Rh2SmB2C (I4/mmm, #139) by ML-DFT-r2SCAN -> shear sound velocity 2.64 km/s